Estimated by a model fitted to DFT

[ML-predicted r²SCAN+rVV10] hexagonal BN(0001) covered by LuTaO4(010): W_sep = 0.34 J m-2
[ML-predicted r²SCAN+rVV10] Ba2CaWO6(110) covered by CrO2(110) (remark: this method failed a lab check: work of separation): W_sep = 1.81 J m-2
[ML-predicted r²SCAN+rVV10] TaSe3(10-1) covered by Y2C(0001): W_sep = 2.43 J m-2
[ML-predicted r²SCAN+rVV10] Hf2S(0001) covered by LaNi2(111): W_sep = 2.79 J m-2
[ML-predicted r²SCAN+rVV10] Cmcm ScGe2(010) on P42/mnm NiF2(100) (remark: this method failed a lab check: work of separation): W_sep = 1.02 J m-2
[ML-predicted r²SCAN+rVV10] PtGe2(110) covered by BaNb4O6(001): W_sep = 1 J m-2
[ML-predicted r²SCAN+rVV10] LaP(100) covered by YH2(111) (remark: this method failed a lab check: work of separation): W_sep = 1.21 J m-2
[ML-predicted r²SCAN+rVV10] LaScO3(001) covered by Bi2S3(100): W_sep = 0.74 J m-2
[ML-predicted r²SCAN+rVV10] LiI(110) covered by Cr3C2(001) (remark: this method failed a lab check: work of separation): W_sep = 0.79 J m-2
[ML-predicted r²SCAN+rVV10] I4/mcm Fe2B(001) on P21/m NbSe3(001): W_sep = 2.18 J m-2
[ML-predicted r²SCAN+rVV10] Pnma P2O5(100) on F-43m CdS(110): W_sep = 0.19 J m-2
[ML-predicted r²SCAN+rVV10] MgH2(110) covered by TiC(100) (remark: this method failed a lab check: work of separation): W_sep = 1.32 J m-2
[ML-predicted r²SCAN+rVV10] Ti2AlN(0001) covered by SrSn(001): W_sep = 2.11 J m-2
[ML-predicted r²SCAN+rVV10] RuAl2(001) covered by Mg(0001) (remark: this method failed a lab check: work of separation): W_sep = 2.06 J m-2
[ML-predicted r²SCAN+rVV10] P4/nmm NdOCl(001) on F-43m GaP(111)A: W_sep = 0.31 J m-2
[ML-predicted r²SCAN+rVV10] Sn(110) covered by CuTe(001): W_sep = 0.57 J m-2